The numbers that follow are not calculations or measurements: all are machine-learned estimates of what the specified method would give. Some random noise has been added.

Density functional theory with surrogate HSE06 puts the binding energy (drop in energy from two distant neutral defects to one neutral pair) for a defect pair in SiGe with one Ru atom in place of a host Ge atom next to vanadium at an interstitial site at about 1.6 eV.
Using surrogate HSE06, we find that the neutral-pair binding energy (positive when the pair is more stable than its separate neutral parts) for BeO (P63mc) containing a single Nb interstitial and substitutional Bi on the O site as nearest neighbours is 6.06 eV.
Property: relaxed separation energy per unit area; system: Cu(001) in contact with B-ended aluminium diboride-type TiB2(0001) across an interface containing 8.8 atoms of N per square nanometre (remark: this method has passed no lab check, and failed one on pairs that react); surrogate r2SCAN+rVV10 value: about 3.2 J/m².
For an interstitial Nb atom paired with substitutional Y on the Ga site at nearest-neighbour distance in GaAs (F-43m), the pair dissociation energy (energy needed to split the neutral pair into isolated neutral defects) at the surrogate HSE06 level of theory is 0.8 eV.
This section concerns the first-neighbour pair formed by Mo at a site normally held by Hf and Bi on the O sublattice in hafnon, HfSiO4 (remark: all defects neutral), whose binding energy in surrogate HSE06 is 2.2 eV.
Applied to the NiGe/Ge(111) heterointerface hosting the vanadium interstitial (remark: an idealized interface), surrogate r2SCAN gives the segregation energy (final minus initial energy as the dopant leaves the semiconductor interior for the best interface site) as -2.28 eV.
